Machine-learning estimates, not calculations

crystal; functional; remark; work of separation [J m-2]
P-31m Ta2N(0001) on P4/nmm BiOF(001); ML-estimated r²SCAN+rVV10; this method failed a lab check: work of separation; 1.93
zirconium dihydride (112) [I4/mmm]/platinum ditelluride (0001) [P-3m1] interface; ML-estimated r²SCAN+rVV10; -; 1.34
cadmium telluride (110) [F-43m]/manganese(II) fluoride (100) [P4_2/mnm] interface; ML-estimated r²SCAN+rVV10; -; 0.44
Nb4N5(100) [I4/m]/iron(110) [Im-3m] interface; ML-estimated r²SCAN+rVV10; -; 2.78
zirconium digermanide (010) [Cmcm]/strontium bismuth tantalate (100) [Cmc2_1] interface; ML-estimated r²SCAN+rVV10; this method failed a lab check: work of separation; 2.52
Fm-3m InTe(111) on R-3m MoB2(10-14); ML-estimated r²SCAN+rVV10; -; 1.44
silver subfluoride (10-10) [P-3m1]/Co2FeAl(110) [Fm-3m] interface; ML-estimated r²SCAN+rVV10; -; 2.09
Pm-3m ScRh3(100) on Pm-3m BaSnO3(100); ML-estimated r²SCAN+rVV10; this method failed a lab check: work of separation; 2.48